crystal; space group; case; functional; heat of solution from its element [eV]
Zr (zirconium); P63/mmc, No. 194; Sc at infinite dilution; ML-DFT (r2SCAN); 0.0